Estimated by a model fitted to DFT

At the ML-r2SCAN+rVV10 level, orthorhombic TiGe2(111) deposited on cubic TaC(100) shows a W_sep of 1.48 J m-2.

At the ML-r2SCAN+rVV10 level, cubic ThGe(100) deposited on hexagonal SrIn2P2(0001) (remark: this method failed a lab check: work of separation) shows a W_sep of 1.57 J m-2.